Surrogate-model predictions

formula & theory & work of interfacial separation [J/m^2] \\
\hline
Fm$\bar{3}$m Co$_2$MnSn(110)/Cmcm ScGe$_2$(010) stack & surrogate r²SCAN+rVV10 & 2.81 \\
P6$_3$22 Ni$_3$N(0001)/Cmc2$_1$ WP$_2$(111) stack & surrogate r²SCAN+rVV10 & 3.65 \\